Estimates for ideal, clean interfaces

{"compound": "LaOF(101) on a Na2S(111) substrate", "method": "ML-r²SCAN+rVV10", "work of separation (WoS) [J/m2]": 0.41}
{"compound": "Pm-3m TlBr(110) on R-3m BaSiF6(11-20)", "method": "ML-r²SCAN+rVV10", "work of separation (WoS) [J/m2]": 0.25}
{"compound": "NbB2(10-11) on a RhTe(10-11) substrate", "method": "ML-r²SCAN+rVV10", "work of separation (WoS) [J/m2]": 2.41}
{"compound": "P6422 TaSi2(10-11) on C2/m CoGe(100)", "method": "ML-r²SCAN+rVV10", "work of separation (WoS) [J/m2]": 3.15}
{"compound": "InSb(110) on a SrTe(100) substrate", "method": "ML-r²SCAN+rVV10", "work of separation (WoS) [J/m2]": 0.25}
{"compound": "Hf(0001) on a Pd3B(010) substrate", "method": "ML-r²SCAN+rVV10", "work of separation (WoS) [J/m2]": 4.43}
{"compound": "Ba2ZnAs2(010) on a BaZrO3(100) substrate", "method": "ML-r²SCAN+rVV10", "work of separation (WoS) [J/m2]": 0.73}
{"compound": "YPd3(100) on a KH(110) substrate", "method": "ML-r²SCAN+rVV10", "remark": "this method failed a lab check: work of separation", "work of separation (WoS) [J/m2]": 1.49}
{"compound": "Yb(110) on an YH2(111) substrate", "method": "ML-r²SCAN+rVV10", "work of separation (WoS) [J/m2]": 1.12}
{"compound": "BaO2(110) on a PbS(100) substrate", "method": "ML-r²SCAN+rVV10", "work of separation (WoS) [J/m2]": 0.62}
{"compound": "Tb(0001) on a Co2B(110) substrate", "method": "ML-r²SCAN+rVV10", "work of separation (WoS) [J/m2]": 4.38}
{"compound": "TaP(103) on a Dy(10-10) substrate", "method": "ML-r²SCAN+rVV10", "work of separation (WoS) [J/m2]": 3.09}
{"compound": "FeAl3Si2(110) on a TaN(11-20) (P-62m) substrate", "method": "ML-r²SCAN+rVV10", "work of separation (WoS) [J/m2]": 2.19}
{"compound": "PbS(111) on a K2SO4(001) substrate", "method": "ML-r²SCAN+rVV10", "work of separation (WoS) [J/m2]": 0.42}
{"compound": "Pnma SrNbO3(010) on Pm-3m ScAl3(100)", "method": "ML-r²SCAN+rVV10", "work of separation (WoS) [J/m2]": 2.43}
{"compound": "Im-3m Li(100) on Fddd RuGa2(010)", "method": "ML-r²SCAN+rVV10", "remark": "this method failed a lab check: work of separation", "work of separation (WoS) [J/m2]": 2.37}
{"compound": "CrB4(101) on a Rb2PtC2(10-10) substrate", "method": "ML-r²SCAN+rVV10", "remark": "this method failed a lab check: work of separation", "work of separation (WoS) [J/m2]": 0.72}
{"compound": "TaIr3(100) on a CuAu3(110) substrate", "method": "ML-r²SCAN+rVV10", "work of separation (WoS) [J/m2]": 4.16}
{"compound": "Sc3InN(110) on a NbSe2(0001) substrate", "method": "ML-r²SCAN+rVV10", "work of separation (WoS) [J/m2]": 2.37}
{"compound": "cubic CdSe(110) on an InF3(10-14) substrate", "method": "ML-r²SCAN+rVV10", "work of separation (WoS) [J/m2]": 0.88}
{"compound": "Cu3Au(111) on SnO2(101) (rutile structure)", "method": "ML-r²SCAN+rVV10", "remark": "this method failed a lab check: a work of adhesion's change between two substrates", "interfacial cleavage energy [J/m2]": 1.82}
{"compound": "ScPd3(100) on a V2B3(010) substrate", "method": "ML-r²SCAN+rVV10", "work of separation (WoS) [J/m2]": 3.93}
{"compound": "P42/nmc ZrO2(100) on R3m GeTe(11-20)", "method": "ML-r²SCAN+rVV10", "work of separation (WoS) [J/m2]": 0.66}
{"compound": "Pm-3m YZn(110) on Fm-3m TiN(100)", "method": "ML-r²SCAN+rVV10", "work of separation (WoS) [J/m2]": 2.03}